A fitted model's guesses for real and hypothetical materials:

Q: What does ML-r²SCAN give for LaBiO2Br2 (space group Pmma)?
A: The electronic permittivity by r2SCAN is 4.76.

Task: estimate the ML-r²SCAN result for orthorhombic LuZrO2N (space group Pnma, orthorhombic).
Answer: electronic permittivity 5.82